## Ba2MgRu2N2 (Cmce)
ML-r²SCAN results
second-order elastic constant C66: 20.6 GPa

## trigonal Ca2IrCu3 (P-3m1)
ML-r²SCAN results
smallest principal plasma frequency: 3.03 eV

## monoclinic Hf4Ta3Sc4Os (C2/m)
ML-r²SCAN results
net spin moment: 0.001 μ_B/atom

## rhombohedral CaMgSe2 (R-3m)
ML-r²SCAN results
constant-volume specific heat capacity at 298 K: 0.426 J/(g K)

## Ca2AlIn2Bi3 (P-4m2)
ML-r2SCAN+rVV10 results
real permittivity ε′ at 633 nm: 3.2

## tetragonal Ag2Se5 (I4/m)
ML-r2SCAN+rVV10 results
universal anisotropy factor A_U: 1.41

## monoclinic SrCaZnO3 (C2/m)
ML-r²SCAN results
lattice vibrational free energy at 600 K: -84 meV atom⁻¹

## orthorhombic Mg4Lu6O13 (Iba2)
ML-r²SCAN results
universal anisotropy factor A_U: 0.251

## AuZnGe4 (P4/mmm)
ML-r²SCAN results
average interband ε₂ between 800 and 2500 nm: 62.8

## orthorhombic Sc3Cu2In2 (Immm)
ML-r²SCAN results
second-order elastic constant C11: 132 GPa

## orthorhombic CoGaON (Pca2_1)
ML-r²SCAN results
average ħω_LO: 68.3 meV

## monoclinic ScFe5O8 (C2/m)
ML-HSE results
birefringence Δn: 0.206

## Mg3IrPd2Ge3 (P-62m)
ML-r²SCAN results
−ε_1/ε_2 at 633 nm: 0.32

## La4CoPd3 (P4/mmm)
ML-r²SCAN results
max. atomic-sphere spin moment m_s: 1.62 Bohr magnetons

## triclinic ordered Ba0.5Sr0.5Al2O4 (P1)
ML-GGA-PBEsol results
net spin moment: 0.000 μ_B/atom

## Al10H11N3O2S (Cc)
ML-r2SCAN+rVV10 results
ΔE to next CB: 0.11 eV